Estimates, from a fitted model

For each compound: ML-estimated band gap [eV]; ML-estimated thermal conductivity [W/(m K)]; ML-estimated shear modulus μ [GPa]; ML-estimated formation enthalpy [eV/atom]; ML-estimated electronic dielectric constant
Rb1.2K2.8B9Se9 | 2.69, 2.11, 10.5, -0.53, 4.4
RuS1.8915O0.0585 | 1.38, 16.1, 129, -0.70, 13
Eu2NiGe2S6O | 1.86, 1.40, 24.4, -1.37, 5.6
Ag0.02AlRb0.98S2 | 4.17, 1.26, 10.5, -1.55, 3.5
Ca3La10V4Te24 | 0.28, 0.66, 22.8, -1.46, 11
Li0.62Na0.38Ti2BiO6 | 3.34, 1.50, 57, -2.64, 5.3
Hf7IrO16 | 2.66, 4.64, 87, -3.43, 4.7
CsSm0.95Lu0.05CdS3 | 3.07, 0.92, 16.9, -1.67, 4.7
Ga2Se2.23S0.77 | 2.43, 1.68, 22.9, -0.89, 6.3
CsMn2AgAs2Se6 | 1.46, 0.65, 12.1, -0.54, 7.1
InCuSe1.03S0.97 | 1.22, 4.06, 23.9, -0.56, 7.6
SrAg2Se2 | 1.62, 0.89, 20.8, -1.00, 6.9
CsI0.6Br0.4 | 6.15, 0.78, 7.6, -1.93, 3.0
BaLaCuS3 | 2.38, 1.07, 28.6, -1.97, 5.9
Li2AgBiBr6 | 2.38, 0.318, 8.0, -1.07, 4.5
SbFeBi2O7 (Fd-3m) | 1.93, 2.31, 63, -1.50, 5.6
InSb0.01P0.99 | 1.33, 33.6, 33.6, -0.35, 10
Cd3Mg2O4Se | 2.42, 3.44, 36.6, -1.81, 4.7
Si3Li2 | 0.76, 6.2, 47.0, -0.17, 15
orthorhombic SnS0.57Se0.43 (Pnma) | 0.98, 1.15, 21.1, -0.50, 15
Y3Cu9O19H19Br0.03Cl7.97 | 2.85, 2.28, 23.2, -1.37, 3.2
O0.4S0.6 | 3.04, 3.32, 6.0, -0.65, 3.6
RbSn2Cl4.5Br0.5 | 3.71, 0.453, 8.7, -1.39, 4.0
CsPd2I2.9Br2.1 | 1.37, 0.72, 5.9, -0.73, 5.3
ZnDy2O4 | 4.51, 4.55, 59, -3.29, 3.7
Ge1.59Ga1.94Se4.9S0.1 | 1.97, 1.44, 18.5, -0.57, 7.8
Cs0.92K0.08SbSe2 | 1.65, 0.60, 8.5, -0.76, 6.3
HgP4 | 0.81, 2.58, 25.4, -0.03, 12
La4MnSe0.2S5.8O | 2.33, 1.38, 30.6, -2.45, 6.4
ClORh | 1.63, 14.3, 27.3, -0.87, 6.7
CsSnAs | 0.63, 1.01, 13.4, -0.47, 9
EuErRbS3 | 2.24, 1.74, 27.0, -2.23, 4.5